# Estimates from a network trained on simulations for real and hypothetical materials (not simulated directly)

| crystal | symmetry | method | shear modulus [GPa] |
|---|---|---|---|
| monoclinic Sr2YMnO5 | P21/m, monoclinic | ML-r2SCAN+U | 58 |